TcAsSe [Pmn2₁, No. 31]; ML-HSE06 with spin-orbit coupling; predicted band gap: 0.8 eV
SiF₄ (silicon tetrafluoride) [C2/c, No. 15]; ML-evGW0; predicted band gap: 11.3 eV
HfMn3(BO3)4 [Pm]; ML-hybrid DFT (HSE06); predicted band gap: 1.6 eV
CdIn₁₀GeTe₁₃S₅ [P1, No. 1]; ML-hybrid DFT (HSE06); predicted band gap: 1.4 eV
RaCuZn₂F₈ [P1̄, No. 2]; ML-hybrid DFT (HSE06); predicted band gap: 5.0 eV
Y2Ag2S3Se [Cm]; ML-hybrid DFT (HSE06); predicted band gap: 2.0 eV
Rb₂CaMgAs₂ [P4̄m2, No. 115]; ML-hybrid DFT (HSE06); predicted band gap: 1.9 eV
LiUO₂(BO₃) [Pbcm, No. 57]; ML-hybrid DFT (HSE06); predicted band gap: 4.2 eV
Ca₂CrRe₂O₁₂ [Pba2, No. 32]; ML-hybrid DFT (HSE06); predicted band gap: 4.1 eV
MgGeAsP [Cc, No. 9]; ML-DD-RSH-CAM with spin-orbit coupling; predicted band gap: 1.9 eV
Mg₃Si₄O₁₀(O₂) [P1̄, No. 2]; ML-hybrid DFT (HSE06); predicted band gap: 5.6 eV
AgTa(PO₄)₂ [C2/m, No. 12]; ML-hybrid DFT (HSE06); predicted band gap: 4.0 eV